Learned estimates of DFT results for known or invented materials

compound & space group & system & method & remark & result \\
\hline
non-crystalline BiGeS (atomic ratio Bi:Ge:S = 30:29:41) & - & - & ML-r2SCAN+rVV10 & a learned potential made the glass & density 5.1 g/cm³ \\
amorphous As17Ge13Se56Te14 & - & - & ML-r2SCAN+rVV10 & a learned potential made the glass & formation energy -0.1 eV/atom \\
Ca₂YSn₉ & P4/mmm & - & ML-r²SCAN & - & phonon-limited resistivity at 300 K 30 μΩ cm \\
BaIn₂Se₄(013) surface & Fddd & - & ML-r2SCAN+rVV10 & - & surface energy 0.5 J/m2 \\
Ni(111)/B-terminated ReB₂(0001) & - & - & ML-r2SCAN+rVV10 & this method failed a lab check & work of separation 3.8 J/m² \\
non-crystalline Al₁₇.₈Si₁₀.₆Y₉.₅O₆₂.₁ & - & - & ML-r2SCAN+rVV10 & a learned potential made the glass & Young's modulus 108 GPa \\
Y11Mn6Si6GeB12 & P-3m1 & (0001) surface & ML-r²SCAN & - & surface energy 1.6 J/m2 \\
amorphous Si31Sn27Al22Ti20 oxide & - & - & ML-r²SCAN & a learned potential made the glass & static dielectric constant 10 \\
RbLiGa₂Ag₂Te₅ & R3m & temperature: 300 & ML-r²SCAN & - & mean lattice thermal conductivity with one isotope of each element at 300 K by the Boltzmann equation in r2SCAN 0.6 W/(m K) \\
NaTaO₃/KNbO₃ interface, strained to BaZrO₃ (001) & - & - & an ML model of a dielectric-dependent hybrid + spin-orbit coupling & this method failed a lab check & electron barrier from the first layer into the second -0.9 eV \\
amorphous Mo87Si6W3Co4 & - & - & ML-r²SCAN & a learned potential made the glass & formation energy 0.3 eV/atom \\
C12H17BrO2 & P-1 & - & ML-r2SCAN+rVV10 & - & hole mass 10 m_e \\
Cu₅Si₃ & Pbam & Cu/Si site exchange, charge: 0 & ML-r²SCAN & - & energy to exchange two nearby atoms 0.4 eV \\
CsPuBr₆ & R3̄ & - & ML-r2SCAN+rVV10 & - & hole mass 5 m_e \\
KEuH₃ & C2/m & - & ML-r²SCAN & - & shear modulus 15 GPa \\
ScGe on AlN(0001) & - & - & ML-r2SCAN with HSE06 band edges & this method failed a lab check & electron barrier 2.3 eV \\